Machine-learning estimates, not calculations

- C15 MgCu₂(100)/rhombohedral NiS(022̄1) interface: ML-r2SCAN+rVV10 interface separation energy 2.1 J/m2
- Al(001)/MoSi-terminated Mo₃Si(001) (A15 structure): ML-r2SCAN+rVV10 (remark: this method has passed no lab check, and failed one on pairs that react) work of interfacial separation per unit area 3 J/m2
- CsCl-type TmTl(110)/hexagonal Co(0001) interface: ML-r2SCAN+rVV10 interface separation energy 3 J/m2
- hexagonal PtSb(101̄0)/cubic LaPd₃(100) interface: ML-r2SCAN+rVV10 interface separation energy 2.5 J/m2